# Properties predicted by machine learning for possibly hypothetical materials

ML-r²SCAN+rVV10 and r²SCAN run on BaGe₄Te₅ [I4/mmm] finished: Fröhlich electron-phonon coupling parameter for holes = 0.43
ML-DFT (r2SCAN) run on shannonite (Pb₂O(CO₃)) finished: Fröhlich electron-phonon coupling parameter for holes = 5.9
ML-r²SCAN+rVV10 and r²SCAN run on MgZn₃Ga₂Te₅Se₂ [P2₁] finished: Fröhlich electron-phonon coupling parameter for holes = 0.66
ML-r²SCAN+rVV10 and r²SCAN run on RbAlGaAgF6 [Fm-3m] finished: Fröhlich electron-phonon coupling parameter for holes = 12.1
ML-r²SCAN+rVV10 and r²SCAN run on ordered In₀.₂Al₀.₈Sb [Imm2] finished: Fröhlich electron-phonon coupling parameter for holes = 0.148
ML-DFT (r2SCAN) run on Li2B2Se5 [C2/c] finished: Fröhlich electron-phonon coupling parameter for holes = 0.96
ML-r²SCAN+rVV10 and r²SCAN run on CuH₁₀C₁₀P₂O₂I [C2] finished: Fröhlich electron-phonon coupling parameter for holes = 1.46
ML-r²SCAN+rVV10 and r²SCAN run on BaHgSe₂ [Pca2₁] finished: Fröhlich electron-phonon coupling parameter for holes = 2.34
ML-r²SCAN+rVV10 and r²SCAN run on BiGaOS₂ [Cmc2₁] finished: Fröhlich electron-phonon coupling parameter for holes = 1.90
ML-r²SCAN+rVV10 and r²SCAN run on MgSe [P6₃mc] finished: Fröhlich electron-phonon coupling parameter for holes = 1.72
ML-DFT (r2SCAN) run on AlTiSbO₆ [P4₂nm] finished: Fröhlich electron-phonon coupling parameter for holes = 2.64
ML-r²SCAN+rVV10 and r²SCAN run on AgPS₃ [P4₂/mnm] finished: Fröhlich electron-phonon coupling parameter for holes = 1.60
ML-DFT (r2SCAN) run on PbHg₂F₆ [Immm] finished: Fröhlich electron-phonon coupling parameter for holes = 7.1
ML-DFT (r2SCAN) run on Zn₂Ge₂As₃P [C2] finished: Fröhlich electron-phonon coupling parameter for holes = 0.093
ML-DFT (r2SCAN) run on Na₄WO₂N₂ [C2] finished: Fröhlich electron-phonon coupling parameter for holes = 6.9
ML-DFT (r2SCAN) run on MgCdTeS [C2/c] finished: Fröhlich electron-phonon coupling parameter for holes = 1.29